Neural-network predictions for real and hypothetical materials (not first-principles results).

- non-crystalline Zr39.8O21.1N39.1: ML-r2SCAN with HSE06's shift (remark: a learned potential made the glass; this method failed a lab check) estimated Tauc gap 2.76 eV
- amorphous Ti80B20 oxide: ML-r2SCAN with HSE06's shift (remark: a learned potential made the glass; this method failed a lab check) estimated Tauc gap 4.04 eV
- non-crystalline (Lu0.38La0.37Bi0.25)2O3: ML-r2SCAN with HSE06's shift (remark: a learned potential made the glass; this method failed a lab check) estimated Tauc gap 3.52 eV
- non-crystalline Te-Cu-As (10 at.% Cu and 6 at.% As, balance Te): ML-r2SCAN with HSE06's shift (remark: a learned potential made the glass; this method failed a lab check) estimated Tauc gap 0.53 eV
- non-crystalline Ge-Se-Ga (34 at.% Se and 17 at.% Ga, balance Ge): ML-r2SCAN with HSE06's shift (remark: a learned potential made the glass; this method failed a lab check) estimated Tauc gap 0.72 eV
- non-crystalline Te-Se-As-S (26 at.% Se, 24 at.% As and 7 at.% S, balance Te): ML-r2SCAN with HSE06's shift (remark: a learned potential made the glass; this method failed a lab check) estimated Tauc gap 0.87 eV
- non-crystalline Ta-Ti-Zr-O (cation ratio Ta:Ti:Zr = 42:33:25): ML-r2SCAN with HSE06's shift (remark: a learned potential made the glass; this method failed a lab check) estimated Tauc gap 4.34 eV
- non-crystalline Al-Ti-Si-O (cation ratio Al:Ti:Si = 75:16:9): ML-r2SCAN with HSE06's shift (remark: a learned potential made the glass; this method failed a lab check) estimated Tauc gap 4.37 eV